Approximate values: calculated results with some random noise added.

The approximate r²SCAN+rVV10 with HSE06 band edges valence band offset ΔE$_{v}$ (positive if lower in CsCl) for orthorhombic ScAlN$_{2}$(010) [wurtzite (10-10)] on cubic cesium chloride (110) is 4.0 eV.
Our approximate HSE06 hybrid DFT estimate of the metastable charge-state transition level (1-/2-) under the CBM for F on O's site next to Mg on Hf's site in HfO2 (Pca21) is about 0.58 eV.
According to approximate HSE06 hybrid DFT, the charge-state transition level (1+/1-) referenced to the VBM for the (C$_{\mathrm{O}}$–H$_{\mathrm{i}}$) defect complex in monoclinic hafnium dioxide (P2$_{1}$/c) equals about 2.87 eV.
With the approximate r2SCAN meta-GGA functional, the binding energy E$_{b}$ for (Al$_{\mathrm{Si}}$-Si$_{\mathrm{Hf}}$)$^{×}$ formed from Al$_{\mathrm{Si}}^{×}$ + Si$_{\mathrm{Hf}}^{×}$ (positive if bound) for the (Al$_{\mathrm{Si}}$–Si$_{\mathrm{Hf}}$) defect complex in hafnon (hafnium orthosilicate) (remark: Al_Si–Si_Hf can rearrange into a lower defect) works out to 0.8 eV.
The table lists the approximate r²SCAN (Ansatz, on VASP's structure) change in electron Schottky barrier height for B substituting for Si in atomic plane 1 of the interface between amorphous Ti$_{0.33}$(Si,Ge)0.67 and Si$_{0.5}$Ge$_{0.5}$ (site 1, coordinated by 2 Ge and 2 Si, sample 2) as about 0.2 eV.
Evaluating the charge-state transition level (1+/0) referenced to the VBM for the (Hf$_{\mathrm{Zr}}$–Mg$_{\mathrm{Zr}}$) defect complex in baddeleyite (zirconium oxide) (remark: the host may rearrange around Hf_Zr–Mg_Zr(+1)) with approximate PBE0 gives about 0.45 eV.
For the (B$_{\mathrm{Ga}}$–F$_{\mathrm{i}}$) defect complex in hexagonal gallium(III) nitride (remark: B_Ga–F_i(+1) can rearrange into a lower defect; B_Ga–F_i can rearrange into a lower defect; the host may rearrange around B_Ga–F_i(+1)), the charge-state transition level (1+/0) under the CBM expected from approximate HSE06 hybrid DFT is about 2.36 eV.
Method: approximate HSE06 hybrid DFT; property: binding energy E$_{b}$ for (La$_{\mathrm{Al}}$-H$_{\mathrm{i}}$)$^{•••}$ formed from La$_{\mathrm{Al}}^{••}$ + H$_{\mathrm{i}}^{•}$ (positive if bound); structure: the (La$_{\mathrm{Al}}$–H$_{\mathrm{i}}$) defect complex in α-aluminium oxide (R$\bar{3}$c) (remark: the host may rearrange around La_Al–H_i(+3)); value: -0.27 eV.
According to approximate r²SCAN+rVV10 with HSE06 band edges, the valence band offset ΔE$_{v}$ (positive if lower in WSTe) for a WSTe/hafnium diselenide van der Waals heterostructure (remark: unreliable, as it has next to no gap; this method failed a lab check: barrier for holes) equals -0.74 eV.
In the approximate HSE06 hybrid DFT description of migration of the Fe interstitial in orthorhombic yttrium trifluoride (3+ charge state, unpaired electrons: 5), the migration barrier E$_{m}$ in the [0 1 0] direction is 1.6 eV.
Here the lowest calculated energy vs. the NN pair (charge 0, separation 4.87 Å) for the (Ca$_{\mathrm{Hf}}$–V$_{\mathrm{O}}$) defect complex in monoclinic hafnium dioxide is given by approximate r2SCAN meta-GGA as about 1.08 eV.
This section concerns Pm-3m BaMoO3(110) on Cmcm Hf3AlN(001), whose ideal work of separation in approximate r²SCAN+rVV10 is about 2.94 J/m².
Applied to Si_Al or Si_Ga at the AlAs/GaAs(001) interface (1.56×10¹⁴ atoms/cm²), approximate r2SCAN meta-GGA gives the ΔE for solute transfer (bulk GaAs → bulk AlAs) as 0.01 eV.
Within approximate r²SCAN with hybrid band edges, the ΔE$_{v}$ (barrier for holes) for amorphous Sr0.6Si0.4O1.4 on Si (remark: a learned potential made the glass; this method failed its lab check) comes to 3.09 eV.
